Surrogate-model predictions

According to surrogate HSE06, a nearest-neighbor Ge_Si–Te_Si pair in 4H-SiC (remark: shallow levels aren't counted) has a (0/+1) donor level above the valence band of 2.33 eV. According to estimated HSE06, a nearest-neighbor Ge_La–Naᵢ pair in A-La₂O₃ (remark: shallow levels aren't counted) has a (−2/0) transition level above the valence band of 4.27 eV. According to estimated HSE06, Mg on Si's site next to Zn on Si's site in beta-Si3N4 (space group P63/m) (remark: shallow levels aren't counted) has a (0/+1) donor level above the valence band of 0.07 eV. At the ML-estimated HSE06 level, a nearest-neighbor Va_Si–Cᵢ pair in diamond cubic Si (remark: shallow levels aren't counted) shows a (−1/0) acceptor level below the conduction band of 0.21 eV. At the ML-HSE06 level, a nearest-neighbor Nb_Si–Sn_Si pair in α-quartz SiO₂ (space group P3₂21) shows an E_bind (energy cost of separating the pair) for (Nb_Si–Sn_Si)[−1] from Nb_Si[−1] + Sn_Si[0] of 0.94 eV. According to surrogate HSE06, a nearest-neighbor Liᵢ–Liᵢ pair in wurtzite ZnO (space group P6₃mc) has an E_bind (energy cost of separating the pair) for (Liᵢ–Liᵢ)[+2] from Liᵢ[+1] + Liᵢ[+1] of -0.32 eV. According to estimated HSE06, a nearest-neighbor P_Sn–Va_Sn pair in rutile SnO₂ has an E_bind (energy cost of separating the pair) for (P_Sn–Va_Sn)[−2] from P_Sn[+1] + Va_Sn[−3] of 2.23 eV. At the surrogate r2SCAN level, bismuth diffusing interstitially in θ-Al₂O₃ (+3 charge state) shows a migration barrier of 1.57 eV. According to ML-predicted HSE06, diffusion of the Fe_C-Va_C complex in diamond-cubic C (+1 charge state) has a migration barrier of 7.89 eV. At the ML-HSE06 level, a nearest-neighbor Ti_In–Oᵢ pair in ZB InP (remark: shallow levels aren't counted) shows a (0/+1) donor level above the valence band of 1.1 eV. According to ML-predicted HSE06, a nearest-neighbor Nb_Ti–Zn_Ti pair in antiferrodistortive TiSrO₃ has an E_bind (energy cost of separating the pair) for (Nb_Ti–Zn_Ti)[−1] from Nb_Ti[+1] + Zn_Ti[−2] of 0.05 eV. At the surrogate HSE06 level, Nb on Al's site next to S on N's site in wurtzite AlN (space group P63mc) (remark: shallow levels aren't counted) shows a (+2/+3) triple donor level above the valence band of 2.16 eV. At the estimated HSE06 level, a nearest-neighbor Ca_La–Ga_La pair in rhombohedral AlLaO₃ shows an E_bind (energy cost of separating the pair) for EF at the CBM of -0.16 eV. At the surrogate HSE06 level, a nearest-neighbor Au_Ge–In_Ge pair in diamond-cubic Ge (remark: shallow levels aren't counted) shows a (−2/−1) double acceptor level above the valence band of 0.5 eV. At the estimated HSE06 level, a nearest-neighbor Mg_Zn–O_Zn pair in monoclinic ZnGaInO₄ (space group P2/m) (modeled as an ordered alloy) (remark: shallow levels aren't counted) shows a (−2/0) transition level above the valence band of 2.81 eV. According to ML-predicted HSE06, a nearest-neighbor C_O–Va_O pair in zircon-type HfSiO₄ (remark: shallow levels aren't counted) has a (+6/+8) transition level above the valence band of 1.23 eV. At the estimated r2SCAN level, K migration by the interstitial mechanism in Cu2O (space group Pn-3m) (cuprite, charge +1) shows a migration barrier of 0.23 eV. According to ML-HSE06, a nearest-neighbor B_Sc–Ba_Sc pair in C-type Sc₂O₃ (remark: shallow levels aren't counted) has a (0/+1) donor level above the valence band of 1.15 eV. At the surrogate HSE06 level, a nearest-neighbor Nb_Ga–Si_Ga pair in beta-Ga₂O₃ (remark: shallow levels aren't counted) shows a (+1/+2) double donor level above the valence band of 3.29 eV. At the surrogate HSE06 level, a nearest-neighbor Mg_Hf–Coᵢ pair in monoclinic ordered Hf₀.₅Zr₀.₅O₂ (space group Pc) (modeled as an ordered alloy) shows an E_bind (energy cost of separating the pair) for (Mg_Hf–Coᵢ)[+2] from Mg_Hf[−1] + Coᵢ[+3] of 2.18 eV. According to ML-estimated HSE06, a nearest-neighbor B_Ga–C_Ga pair in zinc-blende GaAs (space group F4̄3m) has an E_bind (energy cost of separating the pair) for (B_Ga–C_Ga)[+1] from B_Ga[0] + C_Ga[+1] of -0.07 eV. At the ML-predicted HSE06 level, a nearest-neighbor Ga_Y–Y_O pair in bixbyite Y₂O₃ shows an E_bind (energy cost of separating the pair) for (Ga_Y–Y_O)[−2] from Ga_Y[−1] + Y_O[−1] of 2.09 eV. At the surrogate HSE06 level, a nearest-neighbor Si_Hf–Te_O pair in polar orthorhombic HfO₂ (space group Pca2₁) shows an E_bind (energy cost of separating the pair) for neutral pair from neutral constituents of 1.98 eV. At the estimated HSE06 level, a nearest-neighbor F_Si–P_Si pair in zinc-blende Si₀.₅Ge₀.₅ (space group F4̄3m) (modeled as an ordered alloy) shows an E_bind (energy cost of separating the pair) for (F_Si–P_Si)[+2] from F_Si[+1] + P_Si[+1] of 0.24 eV. According to ML-HSE06, Hf on Be's site next to a vacancy of O in wurtzite BeO (space group P63mc) (remark: shallow levels aren't counted) has a (+1/+2) double donor level above the valence band of 5.23 eV. At the ML-estimated HSE06 level, a nearest-neighbor F_As–Hᵢ pair in CuAu-I ordered In₀.₅Ga₀.₅As (modeled as an ordered alloy) shows an E_bind (energy cost of separating the pair) for (F_As–Hᵢ)[+1] from F_As[0] + Hᵢ[+1] of 1.14 eV. According to surrogate r2SCAN, N migration by the interstitial mechanism in CdTe (space group F-43m) (zinc-blende, charge +1) has a migration barrier of 0.86 eV. According to estimated HSE06, a nearest-neighbor N_O–Coᵢ pair in bixbyite In₂O₃ (space group Ia3̄) has an E_bind (energy cost of separating the pair) for (N_O–Coᵢ)[+4] from N_O[+2] + Coᵢ[+2] of -0.79 eV. According to estimated HSE06, oxygen-site fluorine complexed with the vanadium interstitial in B1 MgO (remark: shallow levels aren't counted) has a (+2/+3) triple donor level above the valence band of 3.45 eV. According to surrogate HSE06, a nearest-neighbor Te_Se–Oᵢ pair in 2H-WSe₂ has an E_bind (energy cost of separating the pair) for (Te_Se–Oᵢ)[0] from Te_Se[0] + Oᵢ[0] of 0.05 eV. At the ML-HSE06 level, Ga on Zr's site next to interstitial Na in monoclinic ZrO2 (space group P21/c) shows an E_bind (energy cost of separating the pair) for (Ga_Zr–Naᵢ)[+1] from Ga_Zr[0] + Naᵢ[+1] of 0.63 eV. According to surrogate HSE06, a nearest-neighbor Be_Ga–O_P pair in zinc-blende GaP (space group F4̄3m) has an E_bind (energy cost of separating the pair) for neutral pair from neutral constituents of 2.29 eV.